Surrogate-model predictions

| compound | space group | system | method | remark | result |
|---|---|---|---|---|---|
| MgO | - | defect pair of interstitial vanadium and substitutional lutetium on the magnesium site | ML-predicted HSE06 | - | complex binding energy (> 0 is attractive) for Lu_Mg^× + vanadium_i^× -> (Lu_Mg–vanadium_i)^× 0.98 eV |
| SiC | F-43m | Hf_Si–V_Si complex [+2], 3C | estimated HSE06 | - | hopping barrier for long-range diffusion 6.21 eV |
| cubic BAs | - | substitutional K on the B site next to the Mo_B substitutional defect | ML-predicted HSE06 | - | binding energy (positive if they attract) (K_B(0) + Mo_B(+2) → K_B–Mo_B(+2)) 0.81 eV |
| cubic BN | - | C_N-Ni_B complex | surrogate HSE06 | shallow levels aren't counted | +2/+1 thermodynamic level (from VBM) 0.09 eV |
| rutile TiO2 | P42/mnm | first-neighbour pair formed by an interstitial Be atom and Ni at a site normally held by Ti | ML-HSE06 | - | fixed-charge binding energy (q = -1) 0.37 eV |
| hafnon (HfSiO4) | - | Hf vacancy and Lu on the Hf sublattice side by side | surrogate HSE06 | - | charge-conserving binding energy for Lu_Hf(-1) + v_Hf(0) → Lu_Hf–v_Hf(-1) 0.13 eV |
| monoclinic HfO2 | - | Cr interstitial [0] | estimated r2SCAN | - | energy barrier for diffusion (excluding formation) 2.54 eV |
| garnet Y3Al5O12 | - | W atom at an interstitial site in charge state +2 | surrogate r2SCAN | - | migration energy 1.33 eV |